ML-r2SCAN+rVV10 predicts that glassy Hf$_{0.45}$Si$_{0.35}$Al$_{0.2}$O$_{1.9}$ (remark: a learned potential made the glass) has a density of 5.72 g/cm^3.

ML-r2SCAN+rVV10 gives ZrGeO$_4$ (001) (I4$_1$/a) on NiSi$_2$ (111) (Fm-3m) (remark: this method failed a lab check) a work of separation W$_{sep}$ of 1.12 J m⁻².

ML-r2SCAN+rVV10 predicts that Mo$_2$B (001) (I4/mcm) on CsN$_3$ (100) (I4/mcm) (remark: this method failed a lab check) has a work of separation W$_{sep}$ of 1.23 J m⁻².

ML-r2SCAN+D3 gives glassy Te$_{0.49}$Sb$_{0.26}$As$_{0.16}$S$_{0.09}$ (remark: a learned potential made the glass) a predicted E$_{gap}$ (excl. tail states) of 1.04 eV.

ML-r2SCAN with hybrid band edges gives amorphous HfZrO4 on monolayer WSe2 (remark: a learned potential made the glass; this method failed a lab check) a ΔE$_c$ (HfZrO$_4$ relative to WSe$_2$) of 1.26 eV.

ML-r2SCAN+rVV10 gives a Td-WTe$_2$ contact to monolayer ZrSe$_2$ an ideal work of separation (unrelaxed) of 0.27 J m⁻².

ML-r²SCAN gives Hf3ScMnZn (Cmmm) a predicted VBM–CBM gap of 0.00 eV.

ML-r²SCAN predicts that ErBi on top of GaN (10-10) has a specific interfacial energy of 0.26 J m⁻².

ML-r²SCAN predicts that monoclinic ordered MgPtIn$_{1.5}$Ga$_{0.5}$ (#8) has a Drude plasma energy ħΩ_p of 5.56 eV.

ML-r²SCAN predicts that orthorhombic Ag1 Mg2 Ni1 (#38) has a Drude plasma energy ħΩ_p of 5.84 eV.

ML-r2SCAN+rVV10 with HSE06 band edges predicts that Ag$_3$AsS$_4$ (010) (Pmn2$_1$)/Sr$_4$P$_2$O (110) (I4/mmm) has a valence band offset (Ag$_3$AsS$_4$ relative to Sr$_4$P$_2$O) of -1.08 eV.

ML-r2SCAN, without spin-orbit coupling, over all directions predicts that rhombohedral O8 P2 Sr3 (#166) has an average electron effective mass of 0.49 m_0.

ML-r2SCAN+rVV10 gives orthorhombic Bi1 Cd2 Sb1 (#19) a formation energy per atom of -0.02 eV per atom.

ML-r2SCAN+rVV10 with HSE06 band edges gives the Sn$_\text{Sb}$ defect in cubic ordered Ga$_{0.75}$Al$_{0.25}$Sb (#215) (at the chemical potential limit most favorable to the defect) (remark: further charges may be stable) a defect formation enthalpy with the Fermi energy at midgap of 0.24 eV.

ML-r2SCAN+rVV10 gives ZrZn2Ge2 (Cmcm) a formation energy per atom of -0.34 eV per atom.

ML-r2SCAN with HSE06 band edges gives the C$_\text{O}$ defect in orthorhombic Mo3 O12 Y2 (#32) (at the chemical potential limit most favorable to the defect) (remark: further charges may be stable) a defect formation enthalpy with the Fermi energy at midgap of 4.43 eV.

ML-r²SCAN predicts that RbZrS2F (P-1) has a r2SCAN electronic dielectric constant of 4.35.

an ML model of the study of adsorption in HSE06+D4 (starting from r2SCAN+rVV10's structures) predicts that the (20-1) facet of monoclinic Ba1 Cr2 S5 Sn1 (#12) has an adsorption energy ΔE_H calculated with HSE06+D4 of 0.13 eV.

ML-r²SCAN predicts that tetragonal Fr1 P1 Sn1 (#129) has a valence-band hole effective mass of 0.60 m_0.

ML-r²SCAN predicts that tetragonal Ca4 Rh2 Zn1 (#139) has a predicted VBM–CBM gap of 0.00 eV.

an ML model of the study of adsorption in HSE06+D4 (starting from r2SCAN+rVV10's structures) gives the (001) facet of tetragonal Au4 Pd5 Sn1 (#115) an adsorption energy ΔE_O calculated with HSE06+D4 of 2.47 eV.

ML-HSE06 + spin-orbit coupling predicts that the junction between Al$_{0.875}$Ga$_{0.125}$As$_{0.5625}$P$_{0.4375}$ and Al$_x$Ga$_{1-x}$As (x = 0.25) (substrate: In$_{0.6875}$Ga$_{0.3125}$P(001)) (remark: this method failed a lab check) has a conduction band offset (Al$_{0.25}$Ga$_{0.75}$As relative to Al$_{0.875}$Ga$_{0.125}$As$_{0.5625}$P$_{0.4375}$) of 0.14 eV.

ML-r2SCAN+rVV10 with HSE06 band edges predicts that the Cr$_\text{i}$ defect in monoclinic Se3 Zr1 (#11) (at the chemical potential limit most favorable to the defect) (remark: further charges may be stable) has a defect formation enthalpy with the Fermi energy at midgap of 1.46 eV.

ML-HSE06 with spin-orbit coupling where it matters, over all directions gives TlMnNpSe3 (P21/m) (carriers: electrons) an average electron effective mass of 3.7 m_0.